Y$_{11}$Al$_{4}$O$_{25}$ (#1); ML-r²SCAN+U; estimated min. direct gap: 0.98 eV
Sn$_{2}$AsSe (#166); ML-r²SCAN+rVV10; elastic tensor component C$_{33}$: 93 GPa
Mg$_{3}$Ti$_{4}$Nb$_{52}$Mo$_{3}$ (#6); ML-r2SCAN meta-GGA; interband contribution to ε$_{2}$ at 0.5 eV: 170
LaAu$_{4}$In (#63); ML-r2SCAN meta-GGA; visible light transmittance of a 10 nm film: 31.7 %
Sr$_{2}$PtCuAl$_{4}$ (#38); ML-r2SCAN meta-GGA; elastic tensor component C$_{66}$: 64.6 GPa
GaH$_{2}$P$_{3}$S$_{10}$ (#14); ML-r2SCAN meta-GGA; ΔE(VB1–VB2): 0.003 eV
MnNi$_{3}$Al$_{4}$ (#47); ML-r2SCAN meta-GGA; r.m.s. Fermi speed: 4.63 ×10⁵ m/s
Bi$_{4}$H$_{12}$N$_{6}$O$_{3}$ (#2); ML-r²SCAN+rVV10; estimated derivative of the band gap with respect to ln V: 1.93 eV